Sc4GeCSb (Cmcm)
functional: ML-r2SCAN
plasma frequency: 2.27 eV